These calculated values have been blurred a little, so none is exact

Task: estimate the approximate DFT-HSE06 result for the (N_O + Sr_Hf) complex in HfO2 (hafnium dioxide) (Pca21).
Answer: pair binding energy for N_O•• + Sr_Hf′′ → (N_O-Sr_Hf)× (positive if bound) 1.21 eV